Values estimated by a neural network for real and hypothetical materials (not simulated directly):

C in Ni at 500 K; ML-r2SCAN meta-GGA; grain boundary segregation free energy: -0.82 eV
melt-quenched amorphous Ge10Si48Se42; ML-r²SCAN with HSE06's shift (remark: a learned potential made the glass; this method failed a lab check); predicted Tauc optical gap: 1.55 eV